Output of a DFT surrogate for real and hypothetical materials (not calculations).

- tetragonal Nb3Se2S4(100) surface (P42/n): ML-r²SCAN work function 5.29 eV
- CaGe3Se6 (Immm): ML-r²SCAN, quasi-harmonic to first order mean linear thermal expansion at 300 K by r2SCAN 17.9 10⁻⁶/K
- monoclinic CeLa2Na3Se6 (C2/m): ML-r²SCAN+rVV10 energy of formation -2.01 eV/atom
- InAsP (P fraction 0.5)/InAsP (P fraction 0.75), pseudomorphic on In0.375Al0.625Sb(001): ML-HSE06+SOC (remark: this method failed a lab check) electron barrier from the first layer into the second 0.12 eV